Estimated by a model fitted to DFT

{"formula": "Rb2TeCl6(100) covered by Au(100)", "xc": "estimated r2SCAN+rVV10", "remark": "this method failed a lab check: work of separation", "work of separation (WoS) [J m-2]": 0.3}
{"formula": "Co2B(101) covered by Mo5Ge3(100)", "xc": "estimated r2SCAN+rVV10", "work of separation (WoS) [J m-2]": 3}